Neural-network predictions for known or invented materials (not simulated directly).

ML-r2SCAN meta-GGA gives hexagonal TaZn2 (P6/mmm, No. 191) an ε2 at 2 eV excluding the intraband (Drude) term of 20.

ML-r2SCAN meta-GGA predicts that monoclinic N6Nb5 (C2/m, No. 12) has an ε2 at 2 eV excluding the intraband (Drude) term of 20.

ML-r2SCAN meta-GGA predicts that tetragonal AuGa4Pd3Sr2 (P-4m2, No. 115) has an ε2 at 2 eV excluding the intraband (Drude) term of 11.

ML-r2SCAN meta-GGA predicts that CaMgCu2Pd2 (P2/m) has an ε2 at 2 eV excluding the intraband (Drude) term of 11.

ML-r2SCAN meta-GGA gives monoclinic Nb3Si4V2 (P21/c, No. 14) an ε2 at 2 eV excluding the intraband (Drude) term of 18.

ML-r2SCAN meta-GGA predicts that hexagonal IrLa3Pd2Sn3 (P-62m, No. 189) has an ε2 at 2 eV excluding the intraband (Drude) term of 20.

ML-r2SCAN meta-GGA predicts that tetragonal MgPd4Zn2Zr (P4/mmm, No. 123) has an ε2 at 2 eV excluding the intraband (Drude) term of 13.

ML-r2SCAN meta-GGA gives rhombohedral Ru2TiZn (R-3m, No. 166) an ε2 at 2 eV excluding the intraband (Drude) term of 20.

ML-r2SCAN meta-GGA predicts that tetragonal LaPt2Ti2 (I4/mmm, No. 139) has an ε2 at 2 eV excluding the intraband (Drude) term of 20.

ML-r2SCAN meta-GGA predicts that tetragonal Au4CN7 (I4/mcm, No. 140) has an ε2 at 2 eV excluding the intraband (Drude) term of 5.4.

ML-r2SCAN meta-GGA gives Sc12Mn3VFe6 (Im-3) an ε2 at 2 eV excluding the intraband (Drude) term of 17.

ML-r2SCAN meta-GGA gives Ta4MgSi (P4/mcc) an ε2 at 2 eV excluding the intraband (Drude) term of 24.